Estimates for ideal, clean interfaces

Task: estimate the estimated r²SCAN+rVV10 result for Sn(110) deposited on PtGe2(101).
Answer: W_sep 1.64 J m⁻²

Task: estimate the estimated r²SCAN+rVV10 result for CsBr(110) deposited on PbSe(100).
Answer: W_sep 0.27 J m⁻²

Q: What does estimated r²SCAN+rVV10 give for Pt3Si(11-1) deposited on CrSb(0001)?
A: The W_sep is 3.05 J m⁻².

Task: estimate the estimated r²SCAN+rVV10 result for I41/a SrMoO4(112) on Immm Sr2PdO3(001).
Answer: W_sep 0.76 J m⁻²